# Properties predicted by machine learning for known or invented materials (not first-principles results)

When Re2C4I3BrO4 (P2) is calculated with ML-r2SCAN meta-GGA, the optical permittivity ε_opt is 3.81. We ran ML-r2SCAN meta-GGA on Si25CSe6S6 (Cm) and found that its ε_∞ (r2SCAN) is 8.4. We ran an ML model of a dielectric-dependent hybrid + SOC on BiGaO3/Ba0.5Sr0.5TiO3 on LaYO3(001) (remark: this method failed a lab check) and found that its valence band offset ΔE_v (positive if lower in Ba0.5Sr0.5TiO3) is 0.40 eV. We ran ML-HSE06 hybrid DFT on an Y4Er12Te3SeS8N8(010) slab (C2/m) (from the bulk band edges) (remark: 4f levels left out) and found that its ionization potential is 4.52 eV. We ran ML-HSE06 + SOC on the In0.125Al0.875As0.8125P0.1875/AlAs interface (substrate: GaAs(001)) (remark: this method failed a lab check) and found that its conduction band offset ΔE_c (positive if lower in In0.125Al0.875As0.8125P0.1875) is 0.00 eV. We ran ML-r2SCAN meta-GGA on Nb12IrAu3 (Pmmm) and found that its bare plasma frequency ω_pl is 2.51 eV. We ran ML-r2SCAN meta-GGA on Al at infinite dilution in Cu (Fm-3m) and found that its dissolution energy from the elemental solute is -0.76 eV. When Mg2YRh4Ge (P4/mmm) is calculated with ML-HSE06 hybrid DFT, the predicted E_gap is 0.00 eV. We ran ML-HSE06 + SOC on the Si1−xGex (x = 0.125)/In0.125Ga0.875As0.75P0.25 interface (substrate: Al0.4375Ga0.5625P(001)) (remark: this method failed a lab check) and found that its conduction band offset ΔE_c (positive if lower in Si0.875Ge0.125) is 0.44 eV. When melt-quenched amorphous In17As41Sb11Se31 is calculated with ML-r2SCAN with HSE06's shift (remark: a learned potential made the glass; this method failed a lab check), the predicted Tauc optical gap is 0.71 eV. When a neutral Au vacancy defect (Vac_Au) in ScMgCuAu (F-43m) (at the Au-rich extreme) is calculated with ML-r2SCAN meta-GGA, the formation enthalpy is 2.12 eV. We ran ML-r2SCAN+rVV10 on a Sc3C4(001) slab (P4/n) and found that its specific surface energy is 1.77 J m-2. When ZnSb2Se4 (Cmcm) is calculated with ML-r2SCAN+rVV10, the formation energy from the elements is -0.33 eV/atom. When TiGa3/BeTe(110) is calculated with ML-r2SCAN meta-GGA, the interfacial energy is 1.07 J m-2. We ran ML-r2SCAN+rVV10 on melt-quenched amorphous Ag25Ga3Si21Se51 (remark: a learned potential made the glass) and found that its formation energy E_f is -0.24 eV/atom. We ran ML-HSE06 + SOC on the InxGa1−xAs (x = 0.4375)/AlAs1−xSbx (x = 0.8125) interface (substrate: In0.625Al0.375As(001)) (remark: this method failed a lab check) and found that its conduction band offset ΔE_c (positive if lower in In0.4375Ga0.5625As) is 0.96 eV. When CdH2WO6 (C2/m) is calculated with ML-HSE06 hybrid DFT, the predicted E_gap is 4.77 eV. We ran ML-r2SCAN meta-GGA on Sc4SiTe3 (I4/mmm) and found that its formation energy from the elements is -1.20 eV/atom. We ran ML-r2SCAN with HSE06 band edges on N incorporated on the Sb sublattice (N_Sb) in Pa3Rh3Sb4 (I-43d) (growth conditions giving the lowest defect formation energy) (remark: further charges may be stable) and found that its formation energy ΔE_f with the Fermi level at the center of the bandgap is 3.81 eV. When Sn incorporated on the In sublattice (Sn_In) in ordered In0.5Al0.5P (P-4m2) is calculated with ML-r2SCAN with HSE06 band edges (remark: further charges may be stable), the (1+/0) charge transition level above the VBM is 2.14 eV. When RhBi on AlGaAs2(001) is calculated with ML-r2SCAN meta-GGA, the interfacial energy is 0.65 J m-2. We ran ML-r2SCAN+rVV10 on melt-quenched amorphous Si0.79Mg0.21O0.804N0.658 (remark: a learned potential made the glass) and found that its elastic modulus (E) is 149 GPa. When TiPt8/AlGaN2(000-1) is calculated with ML-r2SCAN meta-GGA, the interfacial energy is 1.05 J m-2. When MgPdBa (F-43m) is calculated with ML-r2SCAN meta-GGA, the room-temperature resistivity is 28.0 μΩ·cm. We ran ML-r2SCAN+U on Y7CoGeW7O32 (P1) and found that its predicted E_gap is 1.67 eV. We ran ML-r2SCAN+rVV10 on amorphous Si84Sr16 oxide (remark: a learned potential made the glass) and found that its elastic modulus (E) is 63 GPa. When a ScInO3(10-10) slab (P63/mmc) (from the bulk band edges) is calculated with ML-r2SCAN meta-GGA, the ionization potential is 6.05 eV. We ran ML-r2SCAN meta-GGA on Fe7Sb2Rh3O24 (P-31m) and found that its predicted E_gap is 0.00 eV. We ran ML-r2SCAN+U on Y2CuGeO6 (P21/c) and found that its effective mass (holes) is 4.3 m_e. When an YVO3(011) slab (Pnma) is calculated with an ML model of the study of adsorption in HSE06+D4 (starting from r2SCAN's structures), the H2O adsorption energy (HSE06+D4) is -1.14 eV. When K9Al12Ga2As17 (P1) is calculated with ML-r2SCAN+rVV10, the electron effective mass is 0.42 m_e. We ran ML-DFT (PBEsol) on a Ca5Sm2Si(10-1) slab (P21/m) and found that its WF is 2.81 eV.